Machine-learning estimates, not calculations

Ga(010) on a Bi₂O₃(010) substrate / surrogate r2SCAN+rVV10 (remark: this method failed a lab check: a work of adhesion's change between two substrates) / interface separation energy: 0.88 J m-2
orthorhombic Zr₃AlN(001) on cubic LaNi₂(111) / surrogate r2SCAN+rVV10 / work of separation per unit area: 2.4 J m-2
Zr(0001) on a C54-type TiSi₂(111) substrate / surrogate r2SCAN+rVV10 (remark: this method has passed no lab check, and failed one on pairs that react) / interface separation energy: 3.71 J m-2
tetragonal NbRu(101) on hexagonal BeO(112̄0) / surrogate r2SCAN+rVV10 (remark: this method failed a lab check: work of separation) / work of separation per unit area: 1.2 J m-2
Fd-3m Bi2Ir2O7(111) on R-3m Sb2Te2Se(0001) / surrogate r2SCAN+rVV10 (remark: this method failed a lab check: work of separation) / work of separation per unit area: 0.76 J m-2
cubic Ca(100) on cubic GaP(110) / surrogate r2SCAN+rVV10 (remark: this method failed a lab check: work of separation) / work of separation per unit area: 1.61 J m-2
cubic CuS₂(110) on cubic RuAl(110) / surrogate r2SCAN+rVV10 / work of separation per unit area: 3.32 J m-2
cubic ZrN(100) on trigonal CaMg₂Sb₂(0001) / surrogate r2SCAN+rVV10 (remark: this method failed a lab check: work of separation) / work of separation per unit area: 1 J m-2
P-6m2 LiPd(0001) on R-3 In6WO12(0001) / surrogate r2SCAN+rVV10 (remark: this method failed a lab check: work of separation) / work of separation per unit area: 2.68 J m-2
Fm-3m Co(100) on P-4m2 CdZnTe2(100) [zincblende (110)] / surrogate r2SCAN+rVV10 (remark: this method failed a lab check: work of separation) / work of separation per unit area: 1.55 J m-2
tetragonal CrO₂(110) on trigonal CaMg₂N₂(101̄1) / surrogate r2SCAN+rVV10 (remark: this method failed a lab check: work of separation) / work of separation per unit area: 1.55 J m-2
Pm-3m SrMg(111) on Fd-3m NdMg2(111) / surrogate r2SCAN+rVV10 / work of separation per unit area: 1.65 J m-2